Machine-learning estimates, not calculations

CuAu-I ordered InGaAs2 (P-4m2), C on As's site next to Sr on Ga's site, an ordered alloy by estimated HSE06 => binding energy Eb (Fermi energy at the conduction band edge, positive means attraction) 0.06 eV
monoclinic hafnium oxide (P2_1/c), La incorporated on the Hf sublattice next to Cr at an interstitial site (La_Hf–Cr_i) by ML-HSE06 => binding energy Eb ((La_Hf–Cr_i)••• from La_Hf′ + Cr_i••••, positive means attraction) 1.23 eV
aluminum nitride (AlN), Nb incorporated on the Al sublattice next to H at an interstitial site (Nb_Al–H_i) by ML-predicted HSE06 => binding energy Eb (Fermi energy at the conduction band edge, positive means attraction) 0.49 eV
germanium (Ge), Ag on a lattice site next to Nb on a lattice site (Ag_Ge–Nb_Ge) by estimated HSE06 => binding energy Eb (Fermi energy at mid-gap, positive means attraction) 1 eV
cubic diamond (carbon), Si on a lattice site next to Be at an interstitial site (Si_C–Be_i) by ML-estimated HSE06 => binding energy Eb ((Si_C–Be_i)× from Si_C× + Be_i×, positive means attraction) 0.08 eV
4H-silicon carbide (P6_3mc), Br incorporated on the C sublattice next to vanadium incorporated on the Si sublattice by ML-predicted HSE06 => binding energy Eb ((Br_C–vanadium_Si)•• from Br_C•• + vanadium_Si×, positive means attraction) 2.26 eV
silicon (Si), monovacancy next to Cu at an interstitial site (V_Si–Cu_i) by ML-predicted HSE06 => binding energy Eb ((V_Si–Cu_i)× from V_Si′ + Cu_i•, positive means attraction) 1.69 eV
theta-alumina, Sn incorporated on the Al sublattice next to Co at an interstitial site (Sn_Al–Co_i) by estimated HSE06 => binding energy Eb (Fermi energy at the valence band edge, positive means attraction) -1.29 eV
gallium nitride (GaN), As incorporated on the N sublattice next to Se incorporated on the N sublattice (As_N–Se_N) by estimated HSE06 => binding energy Eb ((As_N–Se_N)•• from As_N• + Se_N•, positive means attraction) -0.12 eV
β-Ga2O3 (C2/m), vacancy of Ga next to interstitial Li by ML-predicted HSE06 => binding energy Eb (neutral pair from neutral constituents, positive means attraction) 4.49 eV
gallium phosphide (GaP), Be incorporated on the Ga sublattice next to H at an interstitial site (Be_Ga–H_i) by estimated HSE06 => binding energy Eb ((Be_Ga–H_i)× from Be_Ga′ + H_i•, positive means attraction) 1.02 eV
zinc-blende SiGe, B incorporated on the Si sublattice next to Re incorporated on the Ge sublattice (B_Si–Re_Ge), ordered arrangement of the alloy atoms by ML-predicted HSE06 => binding energy Eb ((B_Si–Re_Ge)•• from B_Si′ + Re_Ge•••, positive means attraction) 1.1 eV
bixbyite indium oxide, Al incorporated on the In sublattice next to Mn incorporated on the In sublattice (Al_In–Mn_In) by surrogate HSE06 => binding energy Eb (neutral pair from neutral constituents, positive means attraction) 0.01 eV
monoclinic zirconia (P2_1/c), K at an interstitial site next to a native O interstitial (K_i–O_i) by ML-predicted HSE06 => binding energy Eb (neutral pair from neutral constituents, positive means attraction) 2.79 eV
α-quartz silica, Cu incorporated on the Si sublattice next to F incorporated on the O sublattice (Cu_Si–F_O) by surrogate HSE06 => binding energy Eb ((Cu_Si–F_O)• from Cu_Si× + F_O•, positive means attraction) 1.8 eV
hexagonal boron nitride, Al incorporated on the B sublattice next to Cl incorporated on the N sublattice (Al_B–Cl_N) by surrogate HSE06 => binding energy Eb ((Al_B–Cl_N)• from Al_B× + Cl_N•, positive means attraction) 1.92 eV
romarchite (tin monoxide), N incorporated on the O sublattice next to Si incorporated on the Sn sublattice (N_O–Si_Sn) by ML-predicted HSE06 => binding energy Eb (neutral pair from neutral constituents, positive means attraction) 0.29 eV
rutile SnO2 (P42/mnm), Ca on Sn's site next to interstitial Mn by estimated HSE06 => binding energy Eb (Fermi energy at the valence band edge, positive means attraction) 1.74 eV
α-quartz germanium dioxide (P3_121), Lu incorporated on the Ge sublattice next to Y incorporated on the Ge sublattice (Lu_Ge–Y_Ge) by estimated HSE06 => binding energy Eb ((Lu_Ge–Y_Ge)× from Lu_Ge× + Y_Ge×, positive means attraction) 1.2 eV
cuprous oxide (Cu2O) (Pn-3m), Cd incorporated on the Cu sublattice next to Ge incorporated on the Cu sublattice (Cd_Cu–Ge_Cu) by ML-predicted HSE06 => binding energy Eb (neutral pair from neutral constituents, positive means attraction) 0.54 eV
HZO (HfZrO4) (Pc), Al incorporated on the Hf sublattice next to Be incorporated on the Zr sublattice (Al_Hf–Be_Zr), ordered arrangement of the alloy atoms by estimated HSE06 => binding energy Eb ((Al_Hf–Be_Zr)′′′ from Al_Hf′ + Be_Zr′′, positive means attraction) 0.04 eV
zinc-blende ZnSe (F-43m), Be on Zn's site next to interstitial H by surrogate HSE06 => binding energy Eb (Fermi energy at the conduction band edge, positive means attraction) 0.34 eV